# Estimates from a network trained on simulations for known or invented materials

At the ML model of a dielectric-dependent hybrid with spin–orbit coupling level, Ba0.5Ca0.5TiO3/Sr0.5Pb0.5Hf0.75Ti0.25O3 on PrScO3(001) (remark: this method failed a lab check) shows a conduction band offset of the second layer with respect to the first layer of 0.9 eV.
According to ML-r²SCAN+rVV10 with HSE06 band edges, F-43m SiGe(110) on top of Pna2<sub>1</sub> MgGeN<sub>2</sub>(010) has a valence band offset of the film with respect to the substrate of 2.5 eV.